Calculated results with some random noise added

According to approximate HSE06, the nearest-neighbour configuration of the S-on-O substitution and C occupying one O site in monoclinic HfO2 (remark: C_O–S_O(+6) may not be converged; the host may rearrange around C_O(+6); C_O(+6) may not be converged; a level of C_O–S_O may be missing) has a binding energy (positive if they attract) (C_O(+6) + S_O(0) → C_O–S_O(+6)) of 1.54 eV.
According to approximate HSE06, the Ge_Ga-N_i pair in α-GaN has an energy released by the reaction Ge_Ga(+1) + N_i(0) → Ge_Ga–N_i(+1) of 0.42 eV.
At the approximate HSE06 level, the N_O-Nb_Zr complex in monoclinic ZrO2 shows a pair binding energy (N_O(+2) + Nb_Zr(+1) → N_O–Nb_Zr(+3)) of -0.08 eV.
According to approximate HSE06, the Mo_In-O_i pair in c-In2O3 has a neutral-state association energy of 2.23 eV.
According to approximate HSE06, the Ca interstitial carrying total charge +2 in SiC (3C) has an activation energy for migration (in all three dimensions) of 1.36 eV.
According to approximate HSE06, Ga on Al's site in α-Al2O3 (remark: some electrons of Ga_Al(-2) may be the host's own) has a charge transition level (0/-2) below the conduction band minimum of 0.59 eV.
At the approximate HSE06 level, substitutional As on the Si sublattice paired with substitutional F on the O sublattice in α-quartz SiO2 shows a fixed-charge binding energy for As_Si(-1) + F_O(-1) → As_Si–F_O(-2) of 0.65 eV.